Neural-network predictions for known or invented materials (not first-principles results)

non-crystalline Si0.54B0.46O0.78N0.66; ML-DFT (r2SCAN) (remark: a learned potential made the glass); static dielectric constant 4.98
amorphous Hf63Mg37 oxynitride with 59% N; ML-DFT (r2SCAN) (remark: a learned potential made the glass); static dielectric constant 20.6
non-crystalline In2O3-Ga2O3-SiO2-TiO2 (molar ratio 70.5:8:16.1:5.4); ML-DFT (r2SCAN) (remark: a learned potential made the glass); static dielectric constant 15.0
amorphous As17Sb40Si12Se31; ML-DFT (r2SCAN) (remark: a learned potential made the glass); static dielectric constant 21.1
non-crystalline Al2O3-SiO2-ZnO-La2O3 (molar ratio 28.4:44.6:20.3:6.8); ML-DFT (r2SCAN) (remark: a learned potential made the glass); static dielectric constant 8.8
non-crystalline Ge36Si27Te26S11; ML-DFT (r2SCAN) (remark: a learned potential made the glass); static dielectric constant 17.5
amorphous As35Te40Se25; ML-DFT (r2SCAN) (remark: a learned potential made the glass); static dielectric constant 20.0
non-crystalline B0.52Al0.48O0.9N0.4; ML-DFT (r2SCAN) (remark: a learned potential made the glass); static dielectric constant 6.76
non-crystalline Ta0.39La0.28Al0.25Zr0.08O1.36N0.38; ML-DFT (r2SCAN) (remark: a learned potential made the glass); static dielectric constant 20.1
non-crystalline ZnO-SnO2-HfO2-In2O3 (molar ratio 62.9:17.5:16.5:3.1); ML-DFT (r2SCAN) (remark: a learned potential made the glass); static dielectric constant 15.3
amorphous Fe62Ca38 oxide; ML-DFT (r2SCAN) (remark: a learned potential made the glass); static dielectric constant 13.5
amorphous Si83Zr9W8 oxynitride with 74% N; ML-DFT (r2SCAN) (remark: a learned potential made the glass); static dielectric constant 9.8
amorphous Si81Ge19 oxide; ML-DFT (r2SCAN) (remark: a learned potential made the glass); static dielectric constant 4.09
non-crystalline Sc2O3-In2O3-SiO2 (molar ratio 41.5:28:30.5); ML-DFT (r2SCAN) (remark: a learned potential made the glass); static dielectric constant 15.2
non-crystalline Hf0.94La0.06O1.24N0.48; ML-DFT (r2SCAN) (remark: a learned potential made the glass); static dielectric constant 22.9
non-crystalline SnO2-TeO2-Al2O3 (molar ratio 43.4:42.3:14.3); ML-DFT (r2SCAN) (remark: a learned potential made the glass); static dielectric constant 13.8
amorphous N83B17 oxynitride with 40% N; ML-DFT (r2SCAN) (remark: a learned potential made the glass); static dielectric constant 6.17
non-crystalline TiO2-BaO (molar ratio 58:42); ML-DFT (r2SCAN) (remark: a learned potential made the glass); static dielectric constant 17.1
non-crystalline MgO-P2O5-La2O3 (molar ratio 91.9:5.4:2.7); ML-DFT (r2SCAN) (remark: a learned potential made the glass); static dielectric constant 10.4
amorphous Si74La21Cu5 oxynitride with 14% N; ML-DFT (r2SCAN) (remark: a learned potential made the glass); static dielectric constant 8.9
amorphous Ti84Bi16 oxide; ML-DFT (r2SCAN) (remark: a learned potential made the glass); static dielectric constant 33.0
non-crystalline Ta2O5-ZrO2-TiO2 (molar ratio 75.4:15.8:8.8); ML-DFT (r2SCAN) (remark: a learned potential made the glass); static dielectric constant 19.8
amorphous Ta62Hf25Si13 oxide; ML-DFT (r2SCAN) (remark: a learned potential made the glass); static dielectric constant 15.2
non-crystalline B2O3-Na2O (molar ratio 94:6); ML-DFT (r2SCAN) (remark: a learned potential made the glass); static dielectric constant 4.03